Learned estimates of DFT results for real and hypothetical materials (not simulated directly).

Formula  Theory  Remark  Hole barrier from the first layer into the second [eV]
AlAs0.4375Sb0.5625/In0.8125Ga0.1875P, pseudomorphic on InP(001)  ML-HSE06+SOC  this method failed a lab check  0.4
Zn0.25Cd0.3125Mg0.4375S/ZnS0.125Se0.875, pseudomorphic on AlAs(110)  ML-HSE06+SOC  this method failed a lab check  -0.9
In0.4375Al0.375Ga0.1875P/AlAs, pseudomorphic on Al0.8125Ga0.1875Sb(001)  ML-HSE06+SOC  this method failed a lab check  0.0
MgS0.25Te0.75/In0.9375Ga0.0625As on MgS0.3125Te0.6875(001)  ML-HSE06+SOC  this method failed a lab check  -0.8
GaSb/Hg0.25Zn0.75S on GaAs(110)  ML-HSE06+SOC  this method failed a lab check  2.2
In0.4375Al0.5625As/AlAs, pseudomorphic on GaAs0.5P0.5(001)  ML-HSE06+SOC  this method failed a lab check  0.4
In0.6875Ga0.3125As/In0.75Al0.25As0.1875P0.8125, pseudomorphic on InAs0.875P0.125(001)  ML-HSE06+SOC  this method failed a lab check  0.3
In0.125Ga0.875As0.5625P0.4375/In0.25Al0.375Ga0.375As0.75P0.25, pseudomorphic on GaAs(001)  ML-HSE06+SOC  this method failed a lab check  0.1
In0.4375Ga0.5625As/In0.125Ga0.875As, pseudomorphic on GaAs(001)  ML-HSE06+SOC  this method failed a lab check  0.1
CdS0.3125Se0.6875/In0.3125Al0.375Ga0.3125Sb, pseudomorphic on GaSb(110)  ML-HSE06+SOC  this method failed a lab check  -1.6
In0.4375Al0.5625As/Ge, pseudomorphic on Cd0.625Mg0.375S(110)  ML-HSE06+SOC  this method failed a lab check  -1.0
Al0.625Ga0.375As0.25Sb0.75/Hg0.5Zn0.5Se, pseudomorphic on InP(001)  ML-HSE06+SOC  this method failed a lab check  0.9
CdSe0.0625Te0.9375/InSb, pseudomorphic on CdTe(001)  ML-HSE06+SOC  this method failed a lab check  -0.7
In0.8125Ga0.1875As0.1875P0.8125/In0.5Al0.4375Ga0.0625As, pseudomorphic on InAs0.5625P0.4375(001)  ML-HSE06+SOC  this method failed a lab check  0.0
In0.125Al0.25Ga0.625As/ZnSe, pseudomorphic on GaAs(001)  ML-HSE06+SOC  this method failed a lab check  0.8
In0.6875Al0.0625Ga0.25As0.6875P0.3125/In0.1875Al0.8125As, pseudomorphic on InP(001)  ML-HSE06+SOC  this method failed a lab check  0.2
Si0.25Ge0.75/Si0.8125Ge0.1875, pseudomorphic on Si(001)  ML-HSE06+SOC  this method failed a lab check  0.6
GaAs0.0625Sb0.9375/InP on InP0.6875Sb0.3125(001)  ML-HSE06+SOC  this method failed a lab check  0.8
In0.625Ga0.375As0.75Sb0.25/Hg0.1875Cd0.8125Se, pseudomorphic on InP(001)  ML-HSE06+SOC  this method failed a lab check  0.9
In0.0625Ga0.9375N/In0.0625Al0.9375N on GaN(10−10)  ML-HSE06+SOC  this method failed a lab check  0.6
Si0.75Ge0.25/Al0.4375Ga0.5625As on Al0.4375Ga0.5625As(001)  ML-HSE06+SOC  this method failed a lab check  0.3
InAs0.75Sb0.25/In0.875Ga0.125P0.4375Sb0.5625, pseudomorphic on InP(001)  ML-HSE06+SOC  this method failed a lab check  -0.1
GaAs0.375Sb0.625/Si0.5625Ge0.4375 on Si0.59375Ge0.40625(001)  ML-HSE06+SOC  this method failed a lab check  0.8
In0.5Ga0.5As0.9375P0.0625/AlAs0.625Sb0.375 on InAs(001)  ML-HSE06+SOC  this method failed a lab check  0.1
In0.125Ga0.875P/Al0.3125Ga0.6875P, pseudomorphic on GaAs(001)  ML-HSE06+SOC  this method failed a lab check  0.1
MgTe/In0.25Ga0.75As0.5625Sb0.4375 on InP(001)  ML-HSE06+SOC  this method failed a lab check  -1.0
In0.0625Al0.375Ga0.5625N/Al0.5Ga0.5N on HgO(10−10)  ML-HSE06+SOC  this method failed a lab check  0.1
Ge/In0.75Al0.25P, pseudomorphic on Si(110)  ML-HSE06+SOC  this method failed a lab check  1.0
AlAs0.0625P0.0625Sb0.875/In0.6875Ga0.3125As0.625Sb0.375, pseudomorphic on In0.25Al0.75Sb(001)  ML-HSE06+SOC  this method failed a lab check  -0.2
Al0.625Ga0.375As0.9375Sb0.0625/Si0.9375Sn0.0625 on Si0.96875Sn0.03125(001)  ML-HSE06+SOC  this method failed a lab check  0.1
In0.125Al0.8125Ga0.0625N/In0.125Ga0.875N on GaN(0001)  ML-HSE06+SOC  this method failed a lab check  -0.6
In0.4375Ga0.5625P0.5625Sb0.4375/AlP0.75Sb0.25 on Si0.5Ge0.5(001)  ML-HSE06+SOC  this method failed a lab check  0.9